Estimates for ideal, clean interfaces

ML-estimated r²SCAN+rVV10 gives I4/mcm CoSn2(110) on Pm-3m Fe4N(111) an ideal work of separation of 3.5 J/m².

ML-estimated r²SCAN+rVV10 gives rhombohedral Ni3Se2(10-11) covered by hexagonal WC(10-10) an ideal work of separation of 2.2 J/m².

ML-estimated r²SCAN+rVV10 predicts that cubic NaF(100) covered by hexagonal AuSn(0001) (remark: this method failed a lab check: work of separation) has an ideal work of separation of 0.3 J/m².

ML-estimated r²SCAN+rVV10 predicts that P3121 IrGe4(10-10) on Pm-3m LaMg(100) has an ideal work of separation of 2.9 J/m².

ML-estimated r²SCAN+rVV10 predicts that corundum-type Mg4Nb2O9(0001) covered by body-centered cubic Li(111) (remark: this method failed a lab check: work of separation) has an ideal work of separation of 1.5 J/m².

ML-estimated r²SCAN+rVV10 predicts that tetragonal Nb5Se4(100) covered by cubic Mo3Ge(110) has an ideal work of separation of 2.6 J/m².

ML-estimated r²SCAN+rVV10 predicts that Pm-3m VTc(110) on F-43m InP(111)B (remark: this method failed a lab check: work of separation) has an ideal work of separation of 3.2 J/m².

ML-estimated r²SCAN+rVV10 gives face-centered cubic Au(100) covered by orthorhombic Cr3C2(001) an ideal work of separation of 3.3 J/m².

ML-estimated r²SCAN+rVV10 predicts that cubic RbBr(100) covered by tetragonal Sn(100) (remark: this method failed a lab check: work of separation) has an ideal work of separation of 0.2 J/m².

ML-estimated r²SCAN+rVV10 gives trirutile MgSb2O6(100) covered by tetragonal Ti5Si4(001) (remark: this method failed a lab check: work of separation) an ideal work of separation of 3.8 J/m².

ML-estimated r²SCAN+rVV10 gives orthorhombic InI(111) covered by PbFCl-type LaSF(001) an ideal work of separation of 0.4 J/m².

ML-estimated r²SCAN+rVV10 predicts that cubic LaB6(111) covered by cubic VH2(111) has an ideal work of separation of 2.5 J/m².

ML-estimated r²SCAN+rVV10 gives orthorhombic GeSe(100) covered by AlB2-type ThNi2(10-10) (remark: this method failed a lab check: work of separation) an ideal work of separation of 2.5 J/m².

ML-estimated r²SCAN+rVV10 gives hexagonal Hf2S(10-10) covered by hexagonal NbSe2(0001) an ideal work of separation of 1.4 J/m².

ML-estimated r²SCAN+rVV10 predicts that trigonal Tm2O2S(0001) covered by α-Ti3SiC2(0001) (remark: this method failed a lab check: work of separation) has an ideal work of separation of 2.7 J/m².

ML-estimated r²SCAN+rVV10 gives Pnma LaLuO3(100) on Pnma LaRhO3(001) an ideal work of separation of 2.9 J/m².